Task: estimate the ML-r2SCAN+rVV10 with HSE06 band edges result for a tetragonal TlInSe2(211)/hexagonal K3As(0001) stack.
Answer: ΔEv (film relative to the substrate) -0.59 eV

Task: estimate the ML-r2SCAN+rVV10 with HSE06 band edges result for a cubic BaZrO3(110)/trigonal GaPO4(0001) stack, coincidence cell 2.
Answer: ΔEv (film relative to the substrate) 1.59 eV

Q: What does ML-r2SCAN+rVV10 with HSE06 band edges give for I4/mcm BaTe2(112) on Pbcn AlTaO4(010)?
A: The ΔEv (film relative to the substrate) is 3.51 eV.

Task: estimate the ML-r2SCAN+rVV10 with HSE06 band edges result for a rhombohedral Ba2NF(10-14)/tetragonal GeO2(110) stack, coincidence cell 3.
Answer: ΔEv (film relative to the substrate) 3.26 eV

Q: What does ML-r2SCAN+rVV10 with HSE06 band edges give for a cubic BN(110)/tetragonal BaO2(001) stack, coincidence cell 2?
A: The ΔEv (film relative to the substrate) is -2.03 eV.

Task: estimate the ML-r2SCAN+rVV10 with HSE06 band edges result for a rhombohedral TeO3(0001)/orthorhombic Ta3N5(001) stack.
Answer: ΔEv (film relative to the substrate) -2.29 eV

Q: What does ML-r2SCAN+rVV10 with HSE06 band edges give for a cubic LuNiSb(110)/rhombohedral Y6WO12(10-11) stack?
A: The ΔEv (film relative to the substrate) is 3.96 eV.

Q: What does ML-r2SCAN+rVV10 with HSE06 band edges give for a hexagonal ZnO(10-10)/4H SiC(0001)A stack?
A: The ΔEv (film relative to the substrate) is -1.50 eV.

Q: What does ML-r2SCAN+rVV10 with HSE06 band edges give for a hexagonal CdS(11-20)/hexagonal MoSe2(0001) stack, coincidence cell 2?
A: The ΔEv (film relative to the substrate) is -1.10 eV.

Q: What does ML-r2SCAN+rVV10 with HSE06 band edges give for a cubic Na2O(110)/tetragonal CuInSe2(110) stack?
A: The ΔEv (film relative to the substrate) is -1.88 eV.

Q: What does ML-r2SCAN+rVV10 with HSE06 band edges give for I-42d CuAlSe2(110) on P63mc GaN(11-20)?
A: The ΔEv (film relative to the substrate) is 1.10 eV.

Q: What does ML-r2SCAN+rVV10 with HSE06 band edges give for a cubic CsAu(110)/monoclinic LuTaO4(010) stack?
A: The ΔEv (film relative to the substrate) is 3.97 eV.

Q: What does ML-r2SCAN+rVV10 with HSE06 band edges give for an orthorhombic CaBr2(100)/monoclinic ZnAs2(100) stack?
A: The ΔEv (film relative to the substrate) is -2.96 eV.

Q: What does ML-r2SCAN+rVV10 with HSE06 band edges give for an orthorhombic Cu2MgSiS4(010)/trigonal SnS2(0001) stack?
A: The ΔEv (film relative to the substrate) is 1.26 eV.

Task: estimate the ML-r2SCAN+rVV10 with HSE06 band edges result for a tetragonal MgF2(101)/rhombohedral Ca2PI(0001) stack.
Answer: ΔEv (film relative to the substrate) -5.00 eV

Q: What does ML-r2SCAN+rVV10 with HSE06 band edges give for a cubic LaAlO3(110)/tetragonal LaSF(001) stack?
A: The ΔEv (film relative to the substrate) is -1.14 eV.

Q: What does ML-r2SCAN+rVV10 with HSE06 band edges give for a cubic BP(110)/trigonal SrMg2Bi2(0001) stack?
A: The ΔEv (film relative to the substrate) is -1.15 eV.

Task: estimate the ML-r2SCAN+rVV10 with HSE06 band edges result for a trigonal MgCl2(0001)/rhombohedral FeBO3(0001) stack.
Answer: ΔEv (film relative to the substrate) -0.14 eV

Task: estimate the ML-r2SCAN+rVV10 with HSE06 band edges result for an orthorhombic BaCu2Se2(001)/orthorhombic NdGaO3(001) stack (remark: 4f levels left out).
Answer: ΔEv (film relative to the substrate) 2.98 eV

Q: What does ML-r2SCAN+rVV10 with HSE06 band edges give for a cubic FeSi(110)/orthorhombic Sr3GeO(100) stack?
A: The ΔEv (film relative to the substrate) is -0.68 eV.

Q: What does ML-r2SCAN+rVV10 with HSE06 band edges give for a monoclinic NdSe2(100)/hexagonal LiNbO2(0001) stack (remark: 4f levels left out)?
A: The ΔEv (film relative to the substrate) is -0.83 eV.

Q: What does ML-r2SCAN+rVV10 with HSE06 band edges give for a cubic HfO2(110)/orthorhombic YF3(010) stack?
A: The ΔEv (film relative to the substrate) is 3.61 eV.

Task: estimate the ML-r2SCAN+rVV10 with HSE06 band edges result for a rhombohedral RbDyS2(0001)/ZrGeO4(100) [I41/amd] stack (remark: 4f levels left out).
Answer: ΔEv (film relative to the substrate) 5.20 eV

Q: What does ML-r2SCAN+rVV10 with HSE06 band edges give for a monoclinic Bi2Se3O10(100)/trigonal CaZn2As2(0001) stack?
A: The ΔEv (film relative to the substrate) is -3.91 eV.

Task: estimate the ML-r2SCAN+rVV10 with HSE06 band edges result for a tetragonal LaOBr(001)/tetragonal PbTiO3(210) stack.
Answer: ΔEv (film relative to the substrate) -2.09 eV

Task: estimate the ML-r2SCAN+rVV10 with HSE06 band edges result for a tetragonal Ba4As2O(101)/cubic YPtSb(110) stack, coincidence cell 2.
Answer: ΔEv (film relative to the substrate) -1.06 eV

Q: What does ML-r2SCAN+rVV10 with HSE06 band edges give for a cubic BP(110)/cubic ScNiSb(110) stack?
A: The ΔEv (film relative to the substrate) is -0.58 eV.

Q: What does ML-r2SCAN+rVV10 with HSE06 band edges give for F-43m InP(100) on P4/nmm CaHCl(001)?
A: The ΔEv (film relative to the substrate) is 2.37 eV.

Task: estimate the ML-r2SCAN+rVV10 with HSE06 band edges result for a hexagonal YSF(0001)/cubic Si(100) stack, coincidence cell 4.
Answer: ΔEv (film relative to the substrate) -2.32 eV

Task: estimate the ML-r2SCAN+rVV10 with HSE06 band edges result for Pnma Sr2Ge(001) on R-3 MgPdF6(0001).
Answer: ΔEv (film relative to the substrate) 3.43 eV

Q: What does ML-r2SCAN+rVV10 with HSE06 band edges give for a monoclinic ZnWO4(110)/rhombohedral IrF3(10-14) stack, coincidence cell 2?
A: The ΔEv (film relative to the substrate) is -1.94 eV.

Q: What does ML-r2SCAN+rVV10 with HSE06 band edges give for an orthorhombic Ca3AsN(100)/orthorhombic Li2PdO2(001) stack?
A: The ΔEv (film relative to the substrate) is 2.22 eV.